Estimates for ideal, clean interfaces

ML-r2SCAN+rVV10 predicts that Im-3m V(110) on Pm-3m AuZn(110) has a work of separation of 3.68 J/m².

ML-r2SCAN+rVV10 predicts that orthorhombic CoB(001)/hexagonal Be(0001) has a work of separation of 4.3 J/m².

ML-r2SCAN+rVV10 gives the V(110)–Mo-terminated A15-type Mo3Si(110) interface (remark: this method has passed no lab check, and failed one on pairs that react) a work of separation of 5.35 J/m².

ML-r2SCAN+rVV10 gives the Sr(111)–orthorhombic perovskite-type SrHfO3(001) interface (remark: this method failed a lab check: a work of adhesion's change between two substrates) a work of separation of 0.92 J/m².

ML-r2SCAN+rVV10 predicts that monoclinic Ni3Sn4(20-1)/orthorhombic V6Si5(010) has a work of separation of 3.15 J/m².

ML-r2SCAN+rVV10 gives α-V3S(110)/cubic ScF3(110) (remark: this method failed a lab check: work of separation) a work of separation of 0.82 J/m².

ML-r2SCAN+rVV10 predicts that cubic RbHgF3(100)/trigonal Ho2O2Se(0001) has a work of separation of 1.28 J/m².

ML-r2SCAN+rVV10 gives tetragonal CuAlSe2(101)/monoclinic TiS3(001) a work of separation of 0.28 J/m².

ML-r2SCAN+rVV10 gives L12 CuAu3(100)/cubic InP(100) (remark: this method failed a lab check: work of separation) a work of separation of 2.45 J/m².

ML-r2SCAN+rVV10 gives trigonal Ta2C(0001)/cubic Li2S(111) (remark: this method failed a lab check: work of separation) a work of separation of 1.04 J/m².

ML-r2SCAN+rVV10 predicts that Pm-3m ErMg(100) on Fm-3m TiC(100) has a work of separation of 2.56 J/m².

ML-r2SCAN+rVV10 gives orthorhombic Cu3Sn(100)/hexagonal Ta2AlC(0001) a work of separation of 3.78 J/m².